Surrogate-model predictions

When substitutional Sn on the C site immediately neighbouring a vacancy left by a missing C atom in 4H-SiC is calculated with estimated HSE06, the reaction energy gain for Sn_C(0) + v_C(-2) → Sn_C–v_C(-2) is 2.4 eV.
We ran ML-estimated HSE06 on the B_Ga-Sr_Ga pair in wurtzite GaN and found that its binding energy (positive if they attract) (B_Ga(0) + Sr_Ga(+1) → B_Ga–Sr_Ga(+1)) is 1.07 eV.
When iron at an aluminum site paired with a vacancy on the aluminum site in wurtzite AlN is calculated with estimated HSE06, the defect-pair binding energy for Fe_Al(0) + v_Al(-3) → Fe_Al–v_Al(-3) is 0.36 eV.
We ran ML-estimated HSE06 on the Ca_Al-Fe_Al pair in α-Al2O3 and found that its complex binding energy with E_F at the valence band's top is -0.35 eV.